- Ru(0001) on Si-ended La2SiO5(010) (X1 oxyorthosilicate structure): ML-r2SCAN+rVV10 with HSE06 band edges Schottky barrier height for electrons 2.34 eV